Estimates, from a fitted model

# ML-estimated temperature of fusion [K]; ML-estimated formation enthalpy per atom [eV per atom]; ML-estimated Debye temperature [K]; ML-estimated thermal conductivity [W/(m K)]; ML-estimated maximum zone-centre phonon frequency [meV]
MgHf (space group Pm-3m, cubic) 1400 -0.01 257 29 29
CeMn3B2 1700 -0.41 458 9 80
TiSb4O8 1100 -1.86 308 1.6 97
Br3Lu (space group C2/m) 1200 -2.12 134 1.5 26
LuSn2 1300 -0.57 231 24 21
EuAg2I5 720 -0.88 103 0.50 20
CaFe2 1300 0.06 329 15 34
Y2CuSe3I 1500 -1.60 205 1.2 29
NbCCl 1400 -0.90 306 19 110
AsIr 1600 -0.33 290 11 33
FeF 1300 -1.75 376 7.3 42
Bi0.67Sb0.33 640 -0.02 141 10 14
CsAl2InTe5 1100 -0.74 146 0.64 46
Ge5Zn6 620 0.00 314 13 30
Br4Pb 390 -0.56 102 0.55 28
Cs6Ga3As5 970 -0.58 138 0.9 32
K2Cr3CuSe6 1300 -0.88 243 1.4 35
FNi 1200 -1.41 387 32 49
InAl5ZnSe4S6 1400 -1.15 282 1.6 63
CuIn0.9Ga0.1Se2 1200 -0.52 226 3.8 28
YIn2 1500 -0.56 230 16 23
Cs3CdICl4 820 -1.93 124 0.43 30
SmPdP 1700 -1.37 287 7.9 34
Yb26Ru8In9 (space group P4/mbm, tetragonal) 1000 -0.46 172 1.5 23
Pd0.93P0.9I0.1 1200 -0.47 277 7.3 55
AuIn (space group P4/mmm, tetragonal) 740 -0.24 151 62 18
Ho0.9Rh0.1S0.99O0.006 2000 -2.15 283 7.0 41
CaYb2AgBiSe6 1400 -1.34 194 0.67 26
Sn(BrF6)F (space group P1, triclinic) 410 -1.74 189 1.2 85
Ti3As 1900 -0.71 330 5.1 44
Sn2AsO2I3 710 -0.88 147 0.9 77
AgSi3 1000 0.06 393 5.7 57